Surrogate-model predictions

{"compound": "zinc-blende GaAs", "system": "Ge–Cu complex (Ge(Ga)–Cu(Ga))", "method": "ML-predicted HSE06", "binding energy (positive if they attract) (Fermi level at mid-gap) [eV]": 0.58}